Calculated results with some random noise added

approximate HSE06 predicts that the V_Sb defect adjacent to the Ga-on-Sb substitution in zinc-blende GaSb (remark: Ga_Sb–v_Sb(0) may not be converged; Ga_Sb–v_Sb can rearrange into a lower defect; Ga_Sb(0) may not be converged; v_Sb can rearrange into a lower defect) has a pair binding energy for a Fermi level at the valence band's top of 0.4 eV.
approximate r2SCAN predicts that interstitial Zn with charge +2 in hexagonal La2O3 (remark: The lowest form's or the saddle's largest moves, in the smaller cell and then in HSE06, add up to over 0.8 Å, so HSE06's value is less sure) has a kinetic barrier to long-range diffusion (within the (0 0 1) plane) of 0.23 eV.
approximate HSE06 predicts that the Ca_Al-Ge_Al complex in wurtzite AlN in P63mc has a complex binding energy with E_F at mid-gap of 0.71 eV.
approximate HSE06 predicts that F on O's site next to La on Hf's site in polar orthorhombic HfO2 in Pca21 has a binding energy (attraction positive) for F_O(-1) + La_Hf(-1) → F_O–La_Hf(-2) of 0.98 eV.
approximate HSE06 predicts that a complex of F on the O sublattice and F occupying one O site at nearest-neighbour separation in θ-Al2O3 has a stabilization energy of the pair in F_O(-1) + F_O(-1) → F_O–F_O(-2) of 0.74 eV.
approximate HSE06 gives the nearest-neighbour configuration of the Zn_In substitutional defect and one Mg atom in place of a host In atom in bixbyite In2O3 a E_B (neutral) of 1.86 eV.
approximate HSE06 gives interstitial N next to C on the Si sublattice in silicon an energy gain upon C_Si(0) + N_i(-1) → C_Si–N_i(-1) of 0.81 eV.
approximate HSE06 predicts that Sc on the Ga site paired with Zn replacing a Ga atom in wurtzite GaN in P63mc has a 0/-1 thermodynamic level (from VBM) of 0.73 eV.
approximate HSE06 predicts that one Sc atom in place of a host Hf atom and Sr on the Hf sublattice side by side in HfZrO4 in Pc (an ordered alloy) (remark: the host may rearrange around Sc_Hf–Sr_Hf(+2); the host may rearrange around Sc_Hf–Sr_Hf(+1)) has a +2/+1 charge-state transition energy above the VBM of 0.39 eV.
approximate r2SCAN predicts that the 0 state of interstitial N in CdTe in F-43m (zinc-blende, unpaired electrons: 1) (remark: The search reached its limit of time before it had tried every likely hop, so a lower path is likelier than usual) has a migration enthalpy (in all three dimensions) of 1.03 eV.
approximate HSE06 gives a fluorine atom occupying a carbon site next to a Ti_Si substitution in 4H-SiC a charge-neutral pair binding energy of 1.75 eV.
approximate HSE06 predicts that Fe at a site normally held by Ga and Li substituting for Ga on neighbouring sites in β-Ga2O3 has a reaction energy gain for Fe_Ga(0) + Li_Ga(0) → Fe_Ga–Li_Ga(0) of 0.33 eV.
approximate HSE06 gives mobile interstitial Li carrying total charge +1 in InP in F-43m (zinc-blende) a rate-limiting migration barrier (in all three dimensions) of 0.88 eV.
approximate HSE06 gives Na on Cu's site next to a vacancy of Cu in Cu2O in Pn-3m a pair binding energy for a Fermi level at mid-gap of 0.85 eV.
approximate HSE06 gives the Hf_Al-V_O complex in rhombohedral LaAlO3 in R-3c a neutral binding energy of 0.7 eV.
approximate HSE06 gives a complex of a H atom at an interstitial site and a H interstitial in zinc-blende AlAs in F-43m a E_B (neutral) of 3.3 eV.
approximate r2SCAN predicts that migration of interstitial fluorine in Sc2O3 in Ia-3 (bixbyite, charge -1) has a kinetic barrier to long-range diffusion (in all three dimensions) of 1.91 eV.
approximate HSE06 gives Li on the Be site paired with a Be vacancy in the -3 charge state in wurtzite BeO (remark: The guest and the vacancy have formal charges of one sign, so they may repel, and be kept together only by the definition) a migration barrier (within the (0 0 1) plane) of 1.98 eV.
approximate HSE06 gives one P atom in place of a host Ge atom as a nearest neighbour of a vacancy on the Ge sublattice in SiGe, ordered as zinc blende (the real alloy is random) (remark: P_Ge–v_Ge(+1) can rearrange into a lower defect; P_Ge–v_Ge(0) can rearrange into a lower defect; P_Ge–v_Ge can rearrange into a lower defect) a +1/0 level, VBM-referenced of 0.11 eV.
approximate HSE06 gives a carbon atom occupying a boron site next to an extra, interstitial hydrogen atom in cubic BN a Fermi-level-dependent binding energy at the valence band's top of -1.04 eV.
approximate HSE06 predicts that Al on Ti's site next to Sc on Ti's site in tetragonal SrTiO3 (remark: sensitive to the host's soft mode; the perfect host can distort, which the reference lacks; the host may rearrange around Al_Ti–Sc_Ti(0)) has a binding energy of the neutral pair of 0.43 eV.
approximate HSE06 predicts that carbon replacing a sulfur atom paired with a selenium atom occupying a sulfur site in 2H-MoS2 in P63/mmc has a charge-neutral pair binding energy of 0.16 eV.
approximate r2SCAN gives N migration by the interstitial mechanism in TiSi2 in Fddd (C54) a migration enthalpy (along [0 1 1]) of 0.96 eV.
approximate r2SCAN predicts that the +1 state of interstitial Mn in zinc-blende GaAs (unpaired electrons: 4) has a migration barrier (in all three dimensions) of 0.37 eV.